Surrogate-model predictions for known or invented materials (not calculations)

Formula; Symmetry; Case; Method; Remark; Result
O8Si3Ti; P3221, trigonal; vanadium-for-titanium substitution; ML-r²SCAN with HSE06 band edges; further charges may be stable; donor level (+/0) above E_v 2.90 eV
Ge2RhRuY; I-4m2, tetragonal; -; ML-r2SCAN meta-GGA; -; compression modulus 147 GPa